Within ML-r2SCAN, In and C on each other's sites in Ti5InGaC3 (space group R3m) (charge: 0) is found to have an energy to exchange two nearby atoms of 5.3 eV.
Ga and Si on each other's sites in Ca2Ir4GaSi3 (space group P-4m2) (charge: 0) was studied in ML-r2SCAN, where its energy to exchange two nearby atoms equals -0.1 eV.
Within ML-r²SCAN+rVV10, one yttrium and one silver atom with their lattice sites swapped in ordered LaY7Ag12Sb10.5As1.5 (space group R3) (charge: 0) is found to have an energy to exchange two nearby atoms of 2.2 eV.
One hafnium and one molybdenum atom with their lattice sites swapped in HfMg2Mo3O12 (space group Cmmm) (charge: 0) was studied in ML-r²SCAN+U, where its energy to exchange two nearby atoms equals 0.3 eV.
One copper and one zinc atom with their lattice sites swapped in CuGaSe4Zn2 (space group I-42m) (charge: 0) was studied in ML-r²SCAN+rVV10, where its energy to exchange two nearby atoms equals 0.2 eV.
Within ML-r²SCAN+rVV10, one carbon and one hydrogen atom with their lattice sites swapped in C10H8Cl2N2O2 (space group Cc) (charge: 0) is found to have an energy to exchange two nearby atoms of 1.1 eV.
One silver and one silicon atom with their lattice sites swapped in Ag2Si2Sr (space group I4/mmm) (charge: 0) was studied in ML-r2SCAN, where its energy to exchange two nearby atoms equals 0.8 eV.
One arsenic and one strontium atom with their lattice sites swapped in As4Ba2Sr (space group Fdd2) (charge: 0) was studied in ML-r²SCAN+rVV10, where its energy to exchange two nearby atoms equals 2.8 eV.